Machine-learning estimates, not calculations

| formula | theory | remark | work of separation [J/m²] |
|---|---|---|---|
| TlInSe$_{2}$ (100)/TlErS$_{2}$ (0001) | surrogate r2SCAN+rVV10 | - | 0.2 |
| monoclinic MoO$_{2}$ (010)/InSbS$_{3}$ (001) | surrogate r2SCAN+rVV10 | this method failed a lab check: work of separation | 0.3 |
| film of Ga (010) on Ta$_{2}$C (01$\bar{1}$1) | surrogate r2SCAN+rVV10 | this method has passed no lab check, and failed one on pairs that react | 2.7 |
| NiMnSb (110)/rhombohedral Al$_{2}$O$_{3}$ (0001) | surrogate r2SCAN+rVV10 | this method failed a lab check: work of separation | 1.3 |
| Sr$_{2}$Nb$_{2}$O$_{7}$ (010)/InGaN$_{2}$ (100) [wurtzite (11-20)] | surrogate r2SCAN+rVV10 | - | 0.8 |
| YCu$_{5}$ (11$\bar{2}$1)/AuZn (110) | surrogate r2SCAN+rVV10 | - | 2.9 |
| K$_{2}$PtS$_{2}$ (011)/BaMoO$_{4}$ (101) | surrogate r2SCAN+rVV10 | - | 0.5 |
| Mo$_{5}$Si$_{3}$ (101)/NiF$_{2}$ (101) | surrogate r2SCAN+rVV10 | this method failed a lab check: work of separation | 1.4 |
| P6/mmm HfB2(10-11) on Fd-3m Ti2C(110) | surrogate r2SCAN+rVV10 | - | 4.5 |
| HoRh (110)/trigonal GeO$_{2}$ (10$\bar{1}$0) | surrogate r2SCAN+rVV10 | this method failed a lab check: work of separation | 3.5 |
| PtSe$_{2}$ (0001)/Ac$_{2}$O$_{3}$ (0001) | surrogate r2SCAN+rVV10 | this method failed a lab check: work of separation | 0.8 |
| NbGe$_{2}$ (10$\bar{1}$0)/SrCO$_{3}$ (101) | surrogate r2SCAN+rVV10 | this method failed a lab check: work of separation | 0.8 |
| V (100)/CuRhO$_{2}$ (10$\bar{1}$4) | surrogate r2SCAN+rVV10 | this method failed a lab check: work of separation | 5.5 |
| ScB$_{2}$ (11$\bar{2}$0)/Pd$_{3}$S (001) | surrogate r2SCAN+rVV10 | - | 3.5 |
| HfSe$_{3}$ (10$\bar{1}$)/NaAlF$_{4}$ (010) | surrogate r2SCAN+rVV10 | - | 0.3 |
| CoPt (001)/La$_{3}$TaO$_{7}$ (100) | surrogate r2SCAN+rVV10 | this method failed a lab check: work of separation | 0.8 |
| Pm-3m YPt3(100) on P63/mmc NiSb(10-11) | surrogate r2SCAN+rVV10 | - | 3.4 |
| PrHg (100)/LaRhO$_{3}$ (001) | surrogate r2SCAN+rVV10 | this method failed a lab check: work of separation | 4 |
| In (001)/Ti$_{5}$Si$_{3}$ (10$\bar{1}$0) | surrogate r2SCAN+rVV10 | - | 2.6 |
| film of Pt (111) on Sr-terminated SrHfO$_{3}$ (010) | surrogate r2SCAN+rVV10 | this method failed a lab check: a work of adhesion's change between two substrates | 1.2 |
| CoGa$_{3}$ (001)/CaTe (100) | surrogate r2SCAN+rVV10 | this method failed a lab check: work of separation | 1.1 |
| PdAs$_{2}$ (100)/NbRu (110) | surrogate r2SCAN+rVV10 | - | 3.3 |
| Fm-3m SrS(100) on I-42m Cu2CdGeTe4(001) | surrogate r2SCAN+rVV10 | - | 0.6 |
| BaNbO$_{3}$ (100)/YZn (100) | surrogate r2SCAN+rVV10 | - | 2.1 |